Estimated by a model fitted to DFT

Crystal & Symmetry & Case & Method & Remark & Result \\
\hline
quartz (SiO$_2$) & P3$_2$21, trigonal & As$_\text{Si}$-Nb$_\text{Si}$ associate & ML-estimated HSE06 hybrid DFT & shallow levels aren't counted & (2+/0) CTL above the VBM 2.9 eV \\
4H-SiC & P63mc & Mg on C's site next to Ti on Si's site & surrogate HSE06 hybrid DFT & shallow levels aren't counted & (-/2-) CTL above the VBM 2.17 eV \\
wurtzite GaN & - & As$_\text{Ga}$-K$_\text{i}$ associate & ML-HSE06 hybrid DFT & shallow levels aren't counted & (3+/+) CTL above the VBM 1.86 eV \\
wurtzite AlN & P63mc & Ge on Al's site next to interstitial Mn & ML-predicted HSE06 hybrid DFT & shallow levels aren't counted & (+/0) CTL above the VBM 4.34 eV \\
θ-Al$_2$O$_3$ & C2/m, monoclinic & B$_\text{Al}$-C$_\text{i}$ associate & estimated HSE06 hybrid DFT & shallow levels aren't counted & (0/-) CTL above the VBM 5.01 eV \\
o-HfO$_2$ & Pca2$_1$, orthorhombic & Hf$_\text{O}$-V$_\text{O}$ associate & estimated HSE06 hybrid DFT & shallow levels aren't counted & (4+/3+) CTL above the VBM 3.29 eV \\
ordered Hf$_{0.5}$Zr$_{0.5}$O$_2$ & Pc, monoclinic & Sb$_\text{Zr}$-V$_\text{O}$ associate, an ordered alloy & estimated HSE06 hybrid DFT & shallow levels aren't counted & (+/-) CTL above the VBM 4.17 eV \\
rutile SnO$_2$ & - & Br$_\text{O}$-Ca$_\text{Sn}$ associate & estimated HSE06 hybrid DFT & shallow levels aren't counted & (+/-) CTL above the VBM 1.3 eV \\
h-BN & P63/mmc & I on N's site next to Nb on B's site & ML-predicted HSE06 hybrid DFT & shallow levels aren't counted & (0/-) CTL above the VBM 4.52 eV \\
zinc blende GaAs & - & Mg$_\text{Ga}$-Na$_\text{Ga}$ associate & ML-HSE06 hybrid DFT & shallow levels aren't counted & (2-/3-) CTL above the VBM 0.76 eV \\
C & Fd-3m, cubic & B$_\text{C}$-H$_\text{i}$ associate & ML-HSE06 hybrid DFT & shallow levels aren't counted & (0/-) CTL above the VBM 3.82 eV \\